# Values estimated by a neural network for known or invented materials

When YCoIn (C2/m) is calculated with ML-r²SCAN, the unscreened plasma energy (minimum over polarisation directions) is 1.9 eV.
We ran ML-r²SCAN on SrIrGa6 (P4/mmm) and found that its unscreened plasma energy (minimum over polarisation directions) is 4.2 eV.
We ran ML-r²SCAN on Ba3In7Ga4BiAu (R-3m) and found that its unscreened plasma energy (minimum over polarisation directions) is 2.3 eV.
We ran ML-r²SCAN on Sc3Cu4Zn4 (Immm) and found that its unscreened plasma energy (minimum over polarisation directions) is 3.5 eV.